formula & symmetry & system & functional & remark & result \\
\hline
monoclinic La2SiO5(100) covered by cubic ThSe(100) & - & - & ML-r²SCAN+rVV10 with HSE06 band edges & this method failed a lab check & Schottky barrier height for electrons 1.25 eV \\
crystalline AlMo in contact with ZrO2, interfacial oxygen 7 nm⁻² & - & - & ML-r²SCAN & a learned potential made the glass & unrelaxed W_sep 2.95 J/m2 \\
a-SiO2/(Mg,Li)Ox/a-HfO2 (Mg:Li = 50:50 in the interlayer) & - & - & ML-r²SCAN & a learned potential made the glass; this method failed a lab check; the HfO2 is largely crystalline & ΔVT -0.648 V \\
In2WO6 & P42/mnm & In and W on each other's sites, charge: 0 & ML-r²SCAN & - & energy required to interchange two atoms on nearby lattice sites 1.86 eV \\
W(110)/SrO-terminated SrTiO3(001) & - & - & ML-r²SCAN+rVV10 with HSE06 band edges & - & Schottky barrier height for electrons 0.05 eV \\
BiCoCu2S4 & I-42m & Cu interstitial migration, ion charge: 1, path: the easiest & ML-r²SCAN on a learned potential's paths & - & diffusion barrier 0.17 eV \\
Al3Co3FeIrPt6 & Pmma & - & ML-r²SCAN & - & Drude plasma frequency 3.58 eV \\
KCuAgSe2 & I-4m2 & neutral Se vacancy, Se-rich & ML-HSE & - & ΔEf 1.17 eV \\
amorphous Ta0.7Hf0.3O2.35 & - & - & ML-r²SCAN & a learned potential made the glass & static relative permittivity εr 18.3 \\
InGaAs (56.25% In)/Al0.5Ga0.5As0.625Sb0.375 heterojunction on In0.25Al0.75As(001) & - & - & ML-HSE06 + SOC & this method failed a lab check & band offset CBM(Al0.5Ga0.5As0.625Sb0.375) − CBM(In0.5625Ga0.4375As) 0.93 eV \\
SrMg2V2O8 & I41cd & - & ML-r²SCAN+U & - & ΔEf -2.89 eV/atom \\
amorphous S32Se56W12 & - & - & ML-r²SCAN with HSE06's shift & a learned potential made the glass; this method failed a lab check & estimated optical band gap (Tauc) 1.57 eV \\
Hg6Te2W4O21 & P2221 & (110) surface & ML-r²SCAN+rVV10 & - & ionization potential 7.11 eV \\
OP6 & Fddd & - & ML-r²SCAN & - & ΔEf -0.27 eV/atom \\
Al5Mn15Ta16V4 & P-62m & - & ML-r²SCAN & - & Drude plasma frequency 1.76 eV \\
B2Fe5V3 & P4/mbm & (1 0 0) face & ML-r²SCAN & - & work function 4.34 eV \\
Ga2GeSr5 & I4/mcm & - & ML-r²SCAN & - & Drude plasma frequency 1.75 eV \\
Ca2LaZn5P6Au & I212121 & Au vacancy, in the growth that favours it most & ML-r²SCAN with HSE06 band edges & further charges may be stable & formation energy with the Fermi level at midgap 0.00 eV \\
MnNb2Se6 & C2/m & - & ML-r²SCAN+rVV10 & - & ΔEf -0.86 eV/atom \\
Br5ClCs2Re & I4_1/a & - & ML-r²SCAN+rVV10 & - & valence-band hole effective mass 4.1 m₀ \\
Ca2N3O3Ti18 & I-42m & - & ML-r²SCAN & - & bulk modulus B0 135 GPa \\
tetragonal LaOBr(001)/tetragonal CuInSe2(110) stack & - & - & ML-r²SCAN+rVV10 with HSE06 band edges & - & band offset VBM(LaOBr) − VBM(CuInSe2) -2.36 eV \\
BaV & Pm-3m & - & ML-r²SCAN+rVV10, from the Fermi surface & - & mean plasma frequency 2.90 eV \\
Bi4Ge15Hf24Zr3 & P-6m2 & V_Bi^{0} defect, Bi-rich & ML-r²SCAN & - & ΔEf 2.01 eV \\